Crystal	Space group	Functional	C11 [GPa]
Sc$_3$RuZn$_2$	P$\bar{6}$	ML-DFT (r2SCAN)	163
ScMo$_2$O$_6$	P4$_2$/mnm	ML-DFT (r2SCAN)	283
MgRu$_4$Al$_7$	C2	ML-DFT (r2SCAN)	307
Ca$_4$Co$_3$Ir	Pmm2	ML-DFT (r2SCAN)	87